These calculated values have been blurred a little, so none is exact.

Q: What is the approximate HSE06+SOC valence band step from Zn0.4375Mg0.5625S0.9375Te0.0625 to ZnSe for the ZnSe/Zn0.4375Mg0.5625S0.9375Te0.0625 heterojunction grown on ZnSe(001)? A: about 0.5 eV.
Note on β-In0.5Ga1.5O3/β-Al1.25In0.5Ga0.25O3 on β-Al1.25In0.5Ga0.25O3(010) (remark: this method failed a lab check: barrier for holes): valence band step from β-Al1.25In0.5Ga0.25O3 to β-In0.5Ga1.5O3 with approximate dielectric-dependent hybrid+SOC is about 0.35 eV.
For the valence band step from InAs0.125P0.3125Sb0.5625 to In0.125Al0.4375Ga0.4375Sb of the In0.125Al0.4375Ga0.4375Sb/InAs0.125P0.3125Sb0.5625 heterojunction grown on GaSb(110), approximate HSE06+SOC yields 0.12 eV.
For the valence band step from In0.9375Al0.0625P to In0.5Al0.375Ga0.125As of In0.5Al0.375Ga0.125As/In0.9375Al0.0625P on In0.9375Al0.0625P(110), approximate HSE06+SOC yields 0.21 eV.
This section concerns the InSb0.3125As0.6875/Ga0.125Al0.875Sb heterojunction grown on InAs(110), whose valence band step from Al0.875Ga0.125Sb to InAs0.6875Sb0.3125 in approximate HSE06+SOC is 0.10 eV.
Method: approximate dielectric-dependent hybrid+SOC; property: valence band step from K0.5Ag0.5SbO3 to BaTiO3; structure: the BaTiO3/Ag0.5K0.5SbO3 heterojunction grown on SrTiO3(001); value: about 0.0 eV.
With approximate HSE06+SOC, the valence band step from CdSe to CdSe0.75Te0.25 for the CdTe0.25Se0.75/CdSe heterojunction grown on CdSe(110) is 0.55 eV.
For the In0.625Al0.375As0.6875Sb0.3125/InSb0.1875As0.8125 heterojunction grown on GaSb(110), the approximate HSE06+SOC valence band step from InAs0.8125Sb0.1875 to In0.625Al0.375As0.6875Sb0.3125 is about 0.04 eV.
As for the In0.25Al0.5Ga0.25N/In0.125Al0.75Ga0.125N heterojunction grown on GaN(0001) (remark: this method failed a lab check: barrier for holes), the valence band step from In0.125Al0.75Ga0.125N to In0.25Al0.5Ga0.25N with approximate HSE06+SOC comes out at 0.53 eV.
Our approximate dielectric-dependent hybrid+SOC estimate of the valence band step from β-Al1.25Ga0.75O3 to β-Al0.75Ga1.25O3 for β-Al0.75Ga1.25O3/β-Al1.25Ga0.75O3 on β-Al0.75Ga1.25O3(001) (remark: this method failed a lab check: barrier for holes) is 0.2 eV.
If approximate HSE06+SOC is used for the GaSb0.75As0.25/GaSb0.375As0.625 heterojunction grown on InP(001), the resulting valence band step from GaAs0.625Sb0.375 to GaAs0.25Sb0.75 is 0.10 eV.
At the approximate dielectric-dependent hybrid+SOC level, the valence band step from AgNb0.75Sb0.25O3 to SrTiO3 for the SrTiO3/AgSb0.25Nb0.75O3 heterojunction grown on AgNb0.75Sb0.25O3(001) is -0.35 eV.
Within approximate HSE06+SOC, the valence band step from In0.1875Ga0.8125As0.5Sb0.5 to In0.4375Ga0.5625As for In0.4375Ga0.5625As/In0.1875Ga0.8125As0.5Sb0.5 on InP(001) comes to about -0.5 eV.
